Estimates, from a fitted model

Columns: ML-estimated thermal conductivity [W/(m K)]; ML-estimated volume per atom V₀ [Å³/atom]; ML-estimated Vickers hardness H_V [GPa]; ML-estimated modulus of rigidity [GPa]; ML-estimated volume modulus [GPa]
RbLu(WO₄)₂: 2.71 13.30 4.74 38.3 108
Rb₂TiO₄: 1.19 18.34 2.82 16.3 40.0
MgB₁.₉₁C₀.₀₉: 70 9.69 17.2 118 144
Ca₃Ir₂O₇: 4.76 12.19 8.8 55 156
SrSbNb: 6.0 27.2 3.60 30.4 59
CrSnSe₃: 1.64 23.3 2.31 20.1 40.6
Sc₁.₄₇Dy₀.₅₃Si₂O₇: 4.92 11.90 10.6 71 167
GaAgCl₄O₁₂ (space group P-1, No. 2): 1.30 14.85 1.88 11.4 21.3
Ag3GaSe3: 0.317 23.1 1.18 13.2 41.8
Er₆Bi₂Ru: 1.95 26.6 2.75 30.6 66
K₈CaFeSb₃F₂₁: 0.85 16.84 1.43 13.5 31.7
AsBa₄OSb: 0.74 34.0 2.22 21.4 38.1
Li7Ge1.7Ga0.3: 3.26 15.91 2.72 23.9 30.2
La₂Ag₂PtS₅: 0.78 21.8 2.00 26.6 69
Ba₄GdB₃S₁₀: 0.83 24.5 2.41 19.0 40.1
NbCu₃Se₀.₆₅S₃.₃₅ (space group P-43m, No. 215): 2.97 20.4 3.53 26.9 45.4
Fe1.96Mg0.04SiO4: 2.97 10.84 6.8 52 142
Cs₃Ca₄F₁₁: 1.93 18.49 1.28 26.6 49.1
RbGeNO: 3.91 16.60 5.1 35.8 69
Ge₃NiP₄: 8.5 18.66 7.5 49.5 92